Calculated results with some random noise added

approximate r²SCAN run on bixbyite In2O3, interstitial H diffusion, charge state +1 finished: migration barrier (in all three dimensions) = 0.76 eV
approximate HSE06 run on SiO2 in P3221, He migration by the interstitial mechanism, α-quartz, charge 0 finished: migration barrier (along [0 0 1]) = 0.36 eV
approximate r²SCAN run on 4H-SiC, C-vacancy-assisted migration of C-site B, charge state -1 finished: migration barrier (within the (0 0 1) plane) = 4.02 eV
approximate HSE06 run on Y2O3 in Ia-3, Mn migration by the interstitial mechanism, bixbyite, charge +2, unpaired electrons: 5 finished: migration barrier (in all three dimensions) = 0.58 eV
approximate r²SCAN run on CdTe in F-43m, Ti migration by the vacancy mechanism, zinc-blende, on Cd's site, paired with a vacancy of Cd, charge 0 finished: migration barrier (in all three dimensions) = 0.99 eV
approximate r²SCAN run on Al2O3 in C2/m, Cr migration by the interstitial mechanism, θ-phase, charge 0, unpaired electrons: 4 finished: migration barrier (along [0 1 0]) = 0.56 eV
approximate HSE06 run on orthorhombic Si2N2O, interstitial Sn diffusion, charge state +2 finished: migration barrier (along [0 0 1]) = 1.15 eV
approximate HSE06 run on YOF in R-3m, Mn migration by the interstitial mechanism, rhombohedral, charge +2, unpaired electrons: 5 (remark: In r2SCAN the search met a form with two or more host atoms on other elements' sites, 2.6 eV under the path's top) finished: migration barrier (within the (0 0 1) plane) = 3.27 eV
approximate r²SCAN run on ZrN in Fm-3m, Mo migration by the vacancy mechanism, rock-salt, on Zr's site, paired with a vacancy of Zr (remark: The lowest form has the vacancy as far from the guest as the definition allows, so they may repel, and be kept together only by the definition) finished: migration barrier (in all three dimensions) = 3.75 eV
approximate r²SCAN run on ordered zinc-blende GaInAs2, interstitial La diffusion, charge state +3 finished: migration barrier (within the (0 0 1) plane) = 0.98 eV
approximate r²SCAN run on AlAs, interstitial O diffusion, charge state -2 finished: migration barrier (in all three dimensions) = 3.13 eV
approximate r²SCAN run on ZnTe, interstitial S diffusion, charge state -2 finished: migration barrier (in all three dimensions) = 1.27 eV
approximate HSE06 run on bulk 2H-WSe2, Se-vacancy-assisted migration of Se-site Cl, charge state +1 finished: migration barrier (within the (0 0 1) plane) = 3.16 eV
approximate HSE06 run on GeO2 in P3121, In migration by the interstitial mechanism, α-quartz, charge +3 finished: migration barrier (along [0 0 1]) = 0.4 eV
approximate HSE06 run on GaN, interstitial Co diffusion, charge state +2, unpaired electrons: 3 finished: migration barrier (within the (0 0 1) plane) = 1.45 eV
approximate r²SCAN run on garnet Al5Y3O12, interstitial N diffusion, charge state +3 finished: migration barrier (in all three dimensions) = 1.35 eV
approximate r²SCAN run on GaP, interstitial H diffusion, charge state +1 finished: migration barrier (in all three dimensions) = 0.98 eV
approximate r²SCAN run on bixbyite Sc2O3, interstitial Ge diffusion, charge state +4 finished: migration barrier (in all three dimensions) = 1.58 eV
approximate r²SCAN run on InP in F-43m, As migration by the vacancy mechanism, zinc-blende, on P's site, paired with a vacancy of P, charge -1 finished: migration barrier (in all three dimensions) = 1.86 eV
approximate r²SCAN run on hexagonal BN, interstitial Cr diffusion, charge state +1, unpaired electrons: 5 finished: migration barrier (within the (0 0 1) plane) = 0.32 eV
approximate r²SCAN run on tetragonal TiSrO3, interstitial Ag diffusion, charge state +2, unpaired electrons: 1 finished: migration barrier (in all three dimensions) = 2.35 eV
approximate r²SCAN run on LiTaO3 in R3c, Hf migration by the interstitial mechanism, rhombohedral, charge +4 finished: migration barrier (within the (0 0 1) plane) = 5.18 eV
approximate r²SCAN run on ZrSiO4 in I41/amd, Sb migration by the interstitial mechanism, zircon-type, charge -1 finished: migration barrier (along [0 0 1]) = 0.54 eV
approximate HSE06 run on AlN in P63mc, Mn migration by the interstitial mechanism, wurtzite, charge +2, unpaired electrons: 5 finished: migration barrier (within the (0 0 1) plane) = 1.53 eV